{"compound": "single-layer ZrSe3 contacted by NbN(100)", "method": "ML-r²SCAN+rVV10 with HSE06 band edges", "remark": "this method failed a lab check", "electron barrier [eV]": 0.30}